ML-r2SCAN predicts that a neutral nickel vacancy (V(Ni)) in Ni4P16W (No. 15) (Ni-rich) has a ΔEf of 2.57 eV.